* SrMg$_2$ in P6/mmm, (11$\bar{2}$2) surface: ML-r²SCAN γ$_{surf}$ 0.61 J/m^2
* Dy$_2$O$_2$S in P6$_3$/mmc, (10$\bar{1}$2) surface: ML-r²SCAN γ$_{surf}$ 1.34 J/m^2
* MoRu$_3$Al$_2$ in P4/mmm, (101) surface: ML-r2SCAN+rVV10 γ$_{surf}$ 3.09 J/m^2
* Fe6CoPt2 in I4/mmm: ML-r²SCAN predicted band gap E$_g$ 0.00 eV